Crystal; Space group; System; Theory; Remark; Result
CaTe2O5; P2_1/c, #14; point defect Rh(Ca); ML-r2SCAN with HSE06 band edges; further charges may be stable; (0/+) level relative to the valence band maximum 2.02 eV
BiSiTi2O8; P-42m; -; ML-r2SCAN; -; predicted band gap Eg 0.00 eV
Ra3GeO5; I4/mcm, #140; -; ML-r2SCAN; -; E_form -2.60 eV per atom
HfC on AlN(0001); -; -; ML-r2SCAN; -; areal energy density of the interface 1.73 J/m²
glassy B–Ca–O (30.5 at.% B, 11.9 at.% Ca and 57.6 at.% O); -; -; ML-r2SCAN; a learned potential made the glass; static relative permittivity 6.86
Ca3Rh2As3; Cmcm, #63; -; ML-r2SCAN; -; plasma frequency ωp 2.73 eV
InGaF4; Cmcm, #63; -; ML-HSE06; -; predicted band gap Eg 3.57 eV
Mg(ClO4)2·2H2O; C2/m, #12; point defect S(Cl); an ML model of the study of a defect (r2SCAN+rVV10, against HSE06's band edges); further charges may be stable; formation energy of the defect with the Fermi level at mid-gap, under growth conditions that favour it 0.34 eV
glassy Te–Si–O (30 at.% Te, 3.3 at.% Si and 66.7 at.% O); -; -; ML-r2SCAN+rVV10; a learned potential made the glass; Young's modulus 46.6 GPa
Sr4Zn2WUO12; P4/m, #83; T = 300 K; ML-r2SCAN; -; κL (isotopically pure) 2.07 W/m-K
lithium nitrate; R3m, #160; -; ML-r2SCAN; -; hole effective mass mh* 3.7 m_0
Mg3CrN4; Pmn21; (010) surface; ML-r2SCAN; -; IP 4.45 eV
RhPtZnGa; Pmmm, #47; -; ML-r2SCAN; -; predicted band gap Eg 0.00 eV
glassy AlIrGe (atomic ratio Al:Ir:Ge = 11:7:82); -; -; ML-r2SCAN; a learned potential made the glass; formation energy per atom 0.11 eV per atom
Pt2SnS6; C2/m, #12; point defect Al(Sn); ML-r2SCAN+rVV10 with HSE06 band edges; further charges may be stable; (-/0) level relative to the valence band maximum 0.25 eV
Al2SiO5(101) with a ruthenium aluminide (110) overlayer; -; -; ML-r2SCAN+rVV10; this method failed a lab check; ideal work of separation 0.93 J/m²
CrCoPd3Rh3; R-3m; -; ML-r2SCAN; -; bulk modulus B 201 GPa
SrAg2AlO4; I222, #23; -; ML-r2SCAN; -; elastic shear modulus 38.4 GPa
Zn0.375Cd0.625Se/InP on InP(001); -; -; ML-HSE06+SOC; this method failed a lab check; VBM of Zn0.375Cd0.625Se relative to InP -0.33 eV
YMgTiH7; Pm; -; ML-r2SCAN+rVV10; -; E_form -0.49 eV per atom
lead hafnate–KSb0.75Nb0.25O3 heterointerface, coherently strained to (001)-oriented Sr0.5Pb0.5Zr0.75Ge0.25O3; -; -; an ML model of a dielectric-dependent hybrid+SOC; this method failed a lab check; CBM of KNb0.25Sb0.75O3 relative to PbHfO3 -1.90 eV
Co-terminated cobalt monosilicide (111) with a nickel(001) overlayer; -; -; ML-r2SCAN+rVV10; this method failed a lab check; ideal work of separation 4.22 J/m²
tapiolite-(Mn) (manganese(II) tantalate); -; (001) surface, from the bulk band edges; ML-r2SCAN; -; IP 5.03 eV
Ir7Fe24Zn; Fm-3m, #225; (110) surface; ML-r2SCAN; -; surface energy 2.52 J/m²
CaPt2; I4_1/amd, #141; (100) surface; an ML model of the study of adsorption in HSE06 (starting from r2SCAN's structures); -; OH adsorption energy (HSE06) -0.89 eV
Cs4BeRuO7; R-3; -; ML-r2SCAN; -; hole effective mass mh* 11.4 m_0
amorphous Si50La30B20 oxynitride with 29% N; -; -; ML-r2SCAN; a learned potential made the glass; static relative permittivity 11.7
Al0.5625Ga0.4375As0.6875P0.3125–AlP0.0625As0.9375 heterointerface, coherently strained to (001)-oriented Si; -; -; ML-HSE06+SOC; this method failed a lab check; CBM of AlAs0.9375P0.0625 relative to Al0.5625Ga0.4375As0.6875P0.3125 -0.13 eV
Nb4Al17Co4Ag6; R3m, #160; -; ML-r2SCAN; -; elastic shear modulus 76 GPa
BaCdThTe4; Ama2; Te on Th's site; ML-HSE06; further charges may be stable; (0/+) level relative to the valence band maximum 0.37 eV
amorphous As75Zr13Y6Ba6 oxide; -; -; ML-r2SCAN+rVV10; a learned potential made the glass; formation energy per atom -2.04 eV per atom
glassy Si–Ti–O (26 at.% Si, 7.3 at.% Ti and 66.7 at.% O); -; -; ML-r2SCAN; a learned potential made the glass; predicted band gap (tail states included) 3.73 eV